Surrogate-model predictions

When the HfIr3 (110)/Nb3S4 (10-10) interface is calculated with ML-estimated r²SCAN+rVV10, the work of separation is 2.79 J/m².